Estimates, from a fitted model

Gd0.95Y1.05O3 (Ia-3) (room temperature) — ML-estimated static dielectric constant ε_s: 12
A: Rb$_{2}$Cd$_{2}$Mo$_{3}$O$_{12}$ has an ML-estimated static dielectric constant of 12.8.
Hint: HoYS3 has an ML-estimated zero-frequency dielectric constant of 15.0.